Rough figures, taken from calculations and perturbed at random.

Method: approximate r2SCAN+rVV10 with HSE06 band edges; property: conduction offset (film less substrate); structure: monoclinic ScTaO4 (010) deposited on rhombohedral Bi2Se3 (0001); value: about 3.1 eV.
Approximate r2SCAN+rVV10 with HSE06 band edges | tetragonal CdZnTe2 (100) [zincblende (110)] deposited on tetragonal Si3Ge (112) [diamond structure (110)] | conduction offset (film less substrate) | about -0.07 eV
With the approximate r2SCAN+rVV10 with HSE06 band edges functional, the conduction offset (film less substrate) for antiferroelectric PbZrO3 (001) deposited on monoclinic Al2O3 (100) works out to -2.37 eV.
Using approximate r2SCAN+rVV10 with HSE06 band edges, we find that the conduction offset (film less substrate) for γ-KNO3 (11-20) deposited on tetragonal InGaAs2 (100) [zincblende (110)] is about 0.71 eV.
[approximate r2SCAN+rVV10 with HSE06 band edges] The conduction offset (film less substrate) for hexagonal WSe2 (0001) deposited on orthorhombic MgTe2O5 (110) is about -0.4 eV.
At the approximate r2SCAN+rVV10 with HSE06 band edges level, the conduction offset (film less substrate) for P63mc GaN(0001)A on P-3m1 ZrS2(0001) is 0.1 eV.
According to approximate r2SCAN+rVV10 with HSE06 band edges, the conduction offset (film less substrate) for monoclinic As2Te3 (201) deposited on hexagonal WS2 (0001) equals -0.21 eV.
For a system consisting of tetragonal Ba4Sb2O (001) deposited on cubic GaP (110), the approximate r2SCAN+rVV10 with HSE06 band edges conduction offset (film less substrate) is about -0.08 eV.
